* ZnGe8O10 (R-3): ML-hybrid DFT (HSE06) estimated bandgap 3.08 eV
* Zr3AgCa4O12 (Im-3m): ML-DFT (r2SCAN) ħω_p 1.61 eV
* a-Ge0.95Mg0.05OxNy (N/(N+O) = 0.14): ML-DFT (r2SCAN) (remark: a learned potential made the glass) estimated E_gap (incl. tail states) 2.88 eV
* FeY5Li2Si3S14 (R3m): ML-G0W0 with spin-orbit coupling estimated bandgap 1.48 eV